Surrogate-model predictions

compound	method	remark	W$_{sep}$ [J m-2]
I4/m Hf5Te4(110) on Fm-3m Ag(111)	ML-r2SCAN+rVV10	-	1.29
TmAu (100) on top of Sr$_2$NI (0001)	ML-r2SCAN+rVV10	this method failed a lab check: work of separation	0.73
Cu$_{15}$Si$_4$ (110) on top of Sc$_2$O$_3$ (110)	ML-r2SCAN+rVV10	this method failed a lab check: work of separation	1.63
ZrGe (001) on top of K$_2$PdCl$_6$ (111)	ML-r2SCAN+rVV10	this method failed a lab check: work of separation	1.52